Estimated by a model fitted to DFT

ML-DFT-HSE06 gives the tungsten-yttrium pair (W_{Ga}–Y_{Ga}) in GaP (remark: shallow levels aren't counted) a transition level above valence band (+2/+1) of 0.56 eV.
ML-estimated DFT-r2SCAN predicts that Cl migration by the vacancy mechanism in Sc2O3 (Ia-3) (bixbyite, on O's site, paired with a vacancy of O, charge +1) has a migration barrier of 2.77 eV.
estimated DFT-HSE06 gives the boron-oxygen pair (B_{Hf}–Oᵢ) in baddeleyite-type HfO₂ a binding energy (positive if they attract) (B_Hf(0) + O_i(0) → B_Hf–O_i(0)) of 1.45 eV.
ML-estimated DFT-HSE06 predicts that the phosphorus-iron pair (P_{B}–Feᵢ) in c-BN has a binding energy (positive if they attract) (between neutral defects) of 1.6 eV.
ML-predicted DFT-HSE06 predicts that the rhenium-strontium pair (Re_{W}–Sr_{W}) in 2H-WS₂ (P6₃/mmc) has a binding energy (positive if they attract) (Re_W(+1) + Sr_W(-1) → Re_W–Sr_W(0)) of 0.79 eV.
estimated DFT-HSE06 gives the beryllium-phosphorus pair (Be_{Si}–P_{Si}) in hafnon (HfSiO₄) a binding energy (positive if they attract) (between neutral defects) of 5.68 eV.
estimated DFT-HSE06 predicts that P on Si's site next to S on Si's site in 4H-SiC (P63mc) has a binding energy (positive if they attract) (Fermi level at the conduction band's bottom) of 0.56 eV.
surrogate DFT-r2SCAN predicts that manganese hopping between interstitial positions in tetragonal SnO (P4/nmm) (1+ charge state) has a migration barrier of 0.58 eV.
ML-predicted DFT-HSE06 predicts that the barium-tellurium pair (Ba_{Zr}–Te_{O}) in baddeleyite (ZrO₂) (remark: shallow levels aren't counted) has a transition level above valence band (+4/+2) of 1.32 eV.
surrogate DFT-HSE06 gives the germanium-tantalum pair (Ge_{Al}–Ta_{Al}) in AlN (remark: shallow levels aren't counted) a transition level above valence band (+1/0) of 3.95 eV.
ML-predicted DFT-HSE06 predicts that As on Al's site next to Ga on Al's site in α-Al2O3 (R-3c) (remark: shallow levels aren't counted) has a transition level below conduction band (+1/0) of 4.25 eV.
surrogate DFT-HSE06 gives the calcium-silicon pair (Ca_{Ga}–Si_{Ga}) in beta-Ga₂O₃ (C2/m) a binding energy (positive if they attract) (Ca_Ga(0) + Si_Ga(+1) → Ca_Ga–Si_Ga(+1)) of 0.33 eV.
ML-DFT-r2SCAN gives chromium hopping between interstitial positions in CdTe (neutral charge state) a migration barrier of 0.45 eV.
ML-estimated DFT-HSE06 gives Sn on Y's site next to interstitial N in cubic Y2O3 (Ia-3) (remark: shallow levels aren't counted) a transition level above valence band (+3/+2) of 1.37 eV.
surrogate DFT-HSE06 predicts that the silicon-yttrium pair (Si_{N}–Y_{Si}) in β-Si₃N₄ (P6₃/m) (remark: shallow levels aren't counted) has a transition level above valence band (0/-2) of 3.94 eV.
ML-DFT-HSE06 gives the tungsten-chromium pair (W_{B}–Crᵢ) in cubic BAs a binding energy (positive if they attract) (W_B(+1) + Cr_i(+1) → W_B–Cr_i(+2)) of 0.27 eV.